Surrogate-model predictions

| formula | functional | remark | ideal work of separation [J m⁻²] |
|---|---|---|---|
| Imm2 Cu2SnTe3(121) on Pnma GdScO3(110) | ML-r2SCAN+rVV10 | this method failed a lab check: work of separation | 0.8 |
| film of IrO₂(110) (P4₂/mnm) on Na₂Se(111) (Fm3̄m) | ML-r2SCAN+rVV10 | this method failed a lab check: work of separation | 1.1 |